Approximate values: calculated results with some random noise added.

The transition level below conduction band (+4/+1) for a Zn vacancy neighboring S replacing O in wurtzite zinc oxide (P63mc, hexagonal) (remark: S_O–v_Zn(+4) can rearrange into a lower defect; S_O–v_Zn(+4) may not be converged; S_O–v_Zn can rearrange into a lower defect), according to approximate HSE06, is 1.78 eV.
The short answer is that the approximate r2SCAN+rVV10 with HSE06 band edges hole barrier from the lower sheet into the upper for a PtSSe/PtTe2 van der Waals heterostructure (remark: this method failed a lab check: barrier for holes) is 1.44 eV.
What does approximate r2SCAN (VASP, relaxed, k points: 4) give for the shift of the electron barrier of B substituting for Si in atomic layer 1 of the interface between amorphous Ti0.50Si0.50 and Si (site 1, coordinated by 1 Ti and 4 Si, sample 23)? 0.19 eV.
Approximate HSE06 | Na as an interstitial at the interface of GaAs on Ge(001) (1.55×10¹⁴ per cm²) | segregation energy (from the interior of GaAs) | -0.18 eV
Modelling As for Si in the film (site 8, with 6 Ti and 2 Si as neighbours) at a contact of amorphous Ti0.62Si0.38 on Si, sample 1 with approximate r2SCAN (Ansatz, on VASP's structure, k points: 4), one finds that the segregation energy from the bulk is -0.69 eV.
The approximate r2SCAN+rVV10 with HSE06 band edges prediction for the conduction offset (film less substrate) of a Ba4As2O(001)/LiRhO2(0001) heterostructure is 0.3 eV.
The binding energy (positive if they attract) (between neutral defects) obtained with approximate HSE06 for Si replacing Zr neighboring C replacing O in monoclinic zirconia is 2.19 eV.
Method: approximate r2SCAN+rVV10 with HSE06 band edges; property: electron barrier from the lower sheet into the upper; structure: a SnO/WSi2N4 van der Waals heterostructure; value: 0.99 eV.
The electron barrier that approximate r2SCAN+rVV10 with HSE06 band edges assigns to MnAl(101) on Rb2Te(110) (remark: this method failed a lab check: a barrier's change between two metals on one substrate) is 1.1 eV.
